Wherever a method is named below, the value is a machine-learned estimate of what it would give, not a calculation or measurement. Some random noise has been added.

In the case of a single Au atom replacing Ga with the H_P substitutional defect as its nearest neighbour in zinc-blende GaP (remark: all defects neutral), the binding energy from surrogate HSE06 is 1.4 eV.
For a single W interstitial immediately neighbouring substitutional Ba on the B site in bulk hexagonal BN, the surrogate HSE06 association energy (energy released on pairing, with all species neutral) is about 5.27 eV.
For W at an interstitial site with one Hf atom in an interstitial position as its nearest neighbour in ZnS (F-43m), surrogate HSE06 gives the neutral-pair binding energy (positive when the pair is more stable than its separate neutral parts) as 2.5 eV.
If surrogate HSE06 is used for one vanadium atom in an interstitial position adjacent to the Na interstitial in HfO2 (P21/c), the resulting binding energy (separated minus paired, all defects neutral) is 0.80 eV.
In the surrogate HSE06 description of a defect pair in litharge-type SnO with Ti at an interstitial site next to Cr at an interstitial site, the neutral-state binding energy is about -0.6 eV.
For S substituting for Se paired with Ta at an interstitial site at nearest-neighbour distance in WSe2 (P63/mmc), the surrogate HSE06 pairing energy (isolated neutral defects minus neutral pair, positive if bound) is 0.61 eV.
For a single Mn adatom paired with an adsorbed Pd atom at nearest-neighbour distance in monolayer WSe2 (remark: all defects neutral), surrogate HSE06 gives the defect-pair binding energy as 2.0 eV.
The predicted neutral-pair binding energy for Pt occupying one Ca site with the Be-on-Ca substitution as its nearest neighbour in CaF2 (Fm-3m), using surrogate HSE06, is 1.60 eV.
For a system consisting of a single O interstitial and the Zn_i defect in adjacent positions in the MoS2 (P63/mmc) lattice, the surrogate HSE06 pair dissociation energy (energy needed to split the neutral pair into isolated neutral defects) is about 1.40 eV.
Checked the surrogate HSE06 neutral-pair binding energy (positive when the pair is more stable than its separate neutral parts) for an interstitial S atom immediately neighbouring one W atom in place of a host Zr atom in Hf0.5Zr0.5O2 in hafnia's polar orthorhombic form, with Hf and Zr in alternate (001) planes and got 1.5 eV.
The short answer is that the surrogate HSE06 defect-defect binding energy for one Ag atom in place of a host Ga atom next to Li on the Ga sublattice in β-Ga2O3 (remark: all defects neutral) is 1.0 eV.
The binding energy that surrogate HSE06 assigns to B at an interstitial site adjacent to an interstitial C atom in wurtzite ZnO (remark: all defects neutral) is about 2.0 eV.
We report the surrogate HSE06 binding energy (cost of moving the two defects far apart, all species neutral) for rutile TiO2 with the Hf_Ti substitutional defect sitting right next to an interstitial Ag atom as 0.6 eV.
The surrogate HSE06 number for the binding energy (neutral pair relative to its separate neutral parts, positive if bound) of substitutional Re on the Al site and C on the As sublattice side by side in zinc-blende AlAs is 1.17 eV.
Entry for substitutional Se on the S site in the first coordination shell of B occupying one Mo site in monolayer MoS2: surrogate HSE06 neutral-pair binding energy (positive when the pair is more stable than its separate neutral parts) = 0.45 eV.
For reference, the surrogate HSE06 pair binding energy (neutral charge states, negative if unbound) for bulk hexagonal BN containing a single S atom replacing N and Cr substituting for B as nearest neighbours is about 2.6 eV.
Density functional theory with surrogate HSE06 puts the pair stabilization energy (energy saved by combining two neutral defects into a neutral complex) for one Cr atom adsorbed on the sheet with one F atom adsorbed on the sheet as its nearest neighbour in monolayer MoS2 at 4.1 eV.
